Estimates for ideal, clean interfaces

ML-r2SCAN+rVV10 run on I-42d CuAlTe2(001) on Fm-3m SnF3(100) finished: ideal work of separation (W_sep) = 1.14 J/m²
ML-r2SCAN+rVV10 run on film of Ru (101̄0) on cubic GeTe (111) (remark: this method failed a lab check: work of separation) finished: ideal work of separation (W_sep) = 2.61 J/m²
ML-r2SCAN+rVV10 run on film of NbO (100) on PdSb₂ (100) finished: ideal work of separation (W_sep) = 2.12 J/m²
ML-r2SCAN+rVV10 run on film of LaPb₃ (100) on RhSi (110) finished: ideal work of separation (W_sep) = 2.07 J/m²
ML-r2SCAN+rVV10 run on film of Pd₃Sn (100) on LaCuOS (102) (remark: this method failed a lab check: work of separation) finished: ideal work of separation (W_sep) = 1.67 J/m²
ML-r2SCAN+rVV10 run on Pm-3m FeRh(100) on Ibam SiS2(110) (remark: this method failed a lab check: work of separation) finished: ideal work of separation (W_sep) = 1.11 J/m²
ML-r2SCAN+rVV10 run on P42/mnm CoGa3(100) on C2/m SrBi2O4(100) (remark: this method failed a lab check: work of separation) finished: ideal work of separation (W_sep) = 0.64 J/m²
ML-r2SCAN+rVV10 run on film of Ti₂O (0001) on OsP₂ (010) (remark: this method failed a lab check: work of separation) finished: ideal work of separation (W_sep) = 5.61 J/m²
ML-r2SCAN+rVV10 run on Fd-3m Bi2Ru2O7(110) on I4/mcm Nb5Ge3(110) finished: ideal work of separation (W_sep) = 4.16 J/m²
ML-r2SCAN+rVV10 run on film of SrTl (111) on ZnAl₂O₄ (111) (remark: this method failed a lab check: work of separation) finished: ideal work of separation (W_sep) = 2.69 J/m²
ML-r2SCAN+rVV10 run on film of InBi (001) on CoB (001) finished: ideal work of separation (W_sep) = 2.18 J/m²
ML-r2SCAN+rVV10 run on film of PdCoO₂ (011̄2) on CaAl₄O₇ (100) (remark: this method failed a lab check: work of separation) finished: ideal work of separation (W_sep) = 0.8 J/m²
ML-r2SCAN+rVV10 run on film of CoSn (202̄1) on YScO₃ (110) (remark: this method failed a lab check: work of separation) finished: ideal work of separation (W_sep) = 1.15 J/m²
ML-r2SCAN+rVV10 run on I4/mmm WSi2(110) on P3121 BeF2(10-11) (remark: this method failed a lab check: work of separation) finished: ideal work of separation (W_sep) = 0.75 J/m²
ML-r2SCAN+rVV10 run on Pm-3m BaNbO3(110) on Pm-3m NbO(100) finished: ideal work of separation (W_sep) = 2.31 J/m²
ML-r2SCAN+rVV10 run on Re(0001) on BaF2(110) (fluorite structure) (remark: this method failed a lab check: a work of adhesion's change between two substrates) finished: separation work = 0.45 J/m²
ML-r2SCAN+rVV10 run on film of Al (110) on Ta₃N₅ (001) (remark: this method failed a lab check: work of separation) finished: ideal work of separation (W_sep) = 1.8 J/m²
ML-r2SCAN+rVV10 run on film of Ni₃P (100) on Cu₂CdSnTe₄ (001) (remark: this method failed a lab check: work of separation) finished: ideal work of separation (W_sep) = 1.64 J/m²
ML-r2SCAN+rVV10 run on film of Ni₃Si (111) on ZrSiS (001) finished: ideal work of separation (W_sep) = 1.48 J/m²
ML-r2SCAN+rVV10 run on Pm-3m Pd3Sn(100) on Fm-3m Pd(100) finished: ideal work of separation (W_sep) = 4.09 J/m²
ML-r2SCAN+rVV10 run on film of WTe₂ (001) on Y₃Ge₄ (001) finished: ideal work of separation (W_sep) = 0.82 J/m²
ML-r2SCAN+rVV10 run on film of FePt (001) on TiPtSn (100) (remark: this method failed a lab check: work of separation) finished: ideal work of separation (W_sep) = 3.79 J/m²
ML-r2SCAN+rVV10 run on P63/mmc MnBi(10-10) on R-3m RbDyO2(10-14) (remark: this method failed a lab check: work of separation) finished: ideal work of separation (W_sep) = 0.42 J/m²
ML-r2SCAN+rVV10 run on film of Zr₅Al₃C (101̄1) on Be (0001) finished: ideal work of separation (W_sep) = 3.08 J/m²
ML-r2SCAN+rVV10 run on Fm-3m K2SnCl6(100) on P42/mnm RuIn3(001) finished: ideal work of separation (W_sep) = 0.43 J/m²
ML-r2SCAN+rVV10 run on Hf (0001)/RuB₂ (210) (remark: this method has passed no lab check, and failed one on pairs that react) finished: separation work = 5.01 J/m²
ML-r2SCAN+rVV10 run on La (111)/GaPO₄ (011̄2) (remark: this method failed a lab check: a work of adhesion's change between two substrates) finished: separation work = 2.46 J/m²
ML-r2SCAN+rVV10 run on film of AlB₂ (0001) on PrB₆ (111) finished: ideal work of separation (W_sep) = 2.41 J/m²
ML-r2SCAN+rVV10 run on film of Ru₂B₃ (101̄0) on InAs (110) (remark: this method failed a lab check: work of separation) finished: ideal work of separation (W_sep) = 1.62 J/m²
ML-r2SCAN+rVV10 run on film of AgI (110) on SrSnO₃ (001) finished: ideal work of separation (W_sep) = 0.56 J/m²
ML-r2SCAN+rVV10 run on I-42d SiO2(001) on P63/mmc InSe(0001) finished: ideal work of separation (W_sep) = 0.6 J/m²
ML-r2SCAN+rVV10 run on film of WN (0001) on MgPdF₆ (0001) (remark: this method failed a lab check: work of separation) finished: ideal work of separation (W_sep) = 4.66 J/m²